Estimates, from a fitted model

# ML-estimated high-frequency dielectric constant; ML-estimated static dielectric constant; ML-estimated Debye characteristic temperature [K]
yttrium zirconate pyrochlore | 4.20 35 580
BaS₁.₆₆O₀.₃₄ | 4.52 11 210
Tc₃N₄O₁₂ | 3.98 6.6 230
La₀.₉₇Co₀.₀₃TaO₄ | 4.63 41 400
PtBr (platinum monobromide) (space group F-43m) | 7.7 8 130
Zn₂HgS₃ | 5.9 11 250
Co(ScO₂)₃ | 4.42 14 630
BaLaAl₃O₇ (space group Cmm2) | 3.12 14 450
SrLiGaAl₂N₄ | 4.69 15 590
KMo₂PO₈ (space group P2/c) | 3.55 9 330
AlTe₁.₄₆P₀.₅₄ | 9.3 14 220
Cu2HgBiTe3Se | 15.1 22 160
Ni0.8Fe0.2S | 13.5 16 370
CaHf₃Se₇ | 8.2 21 220
BaEuAlO4 | 3.70 15 390
As₀.₁Se₃P₁.₉ | 7.5 10 180
Nb2F3S | 6.4 10 340
BeHg₃S₄ | 7.4 17 210
Rb6Al5Ge3C15N13 | 2.67 5.3 240
Cd₀.₉₉Ni₀.₀₁S | 5.2 9 210